junction between InAs1−xPx (x = 0.3125) and ZnSe grown on GaAs0.125Sb0.875(001) by ML-HSE06+SOC (remark: this method failed a lab check) → VBO (InAs0.6875P0.3125 relative to ZnSe) 0.45 eV